Surrogate-model predictions

## P42/mnm MoO2(001) on Pnma ZrPtGe(100)
estimated r2SCAN+rVV10 results
work of separation: 3.57 J/m^2

## Cmcm YSi(111) on Fm-3m Al(100)
estimated r2SCAN+rVV10 results
work of separation: 1.93 J/m^2

## Fm-3m Au(111) on Fm-3m Na2Te(110)
estimated r2SCAN+rVV10 results
remark: this method failed a lab check: work of separation
work of separation: 0.89 J/m^2

## α-SrTa2O6(100) deposited on rhombohedral LaAlO3(10-14)
estimated r2SCAN+rVV10 results
work of separation: 3.33 J/m^2

## P42/mnm NiF2(100) on Fm-3m K2O(110)
estimated r2SCAN+rVV10 results
work of separation: 1.3 J/m^2

## bcc W(110) deposited on cubic TiN(100)
estimated r2SCAN+rVV10 results
work of separation: 2.58 J/m^2

## hexagonal LaZn5(11-21) deposited on C15 MgCu2(100)
estimated r2SCAN+rVV10 results
work of separation: 2.8 J/m^2

## fcc Pt(100) deposited on tetragonal V3B2(110)
estimated r2SCAN+rVV10 results
work of separation: 6.35 J/m^2